formula, theory, remark, formation energy per atom (ΔE_f) [eV per atom]
amorphous Si60Al27Y13 oxide, ML-DFT-r2SCAN, a learned potential made the glass, -3.08
"a-Si-Y-La-O-N (cation ratio Si:Y:La = 74:18:8, N/(N+O) = 0.28)", ML-DFT-r2SCAN, a learned potential made the glass, -2.55
amorphous As93Ti7 oxide, ML-DFT-r2SCAN, a learned potential made the glass, -1.86
"a-Al-Si-La-O-N (cation ratio Al:Si:La = 50:43:7, N/(N+O) = 0.12)", ML-DFT-r2SCAN, a learned potential made the glass, -2.82
amorphous Sb18Ge26Ga8Se48, ML-r2SCAN+D3, a learned potential made the glass, -0.18
amorphous Si52Sc48 oxide, ML-DFT-r2SCAN, a learned potential made the glass, -3.25
amorphous La68As32 oxynitride with 27% N, ML-DFT-r2SCAN, a learned potential made the glass, -2.57
"a-Ti-Si-O-N (cation ratio Ti:Si = 61:39, N/(N+O) = 0.29)", ML-DFT-r2SCAN, a learned potential made the glass, -2.33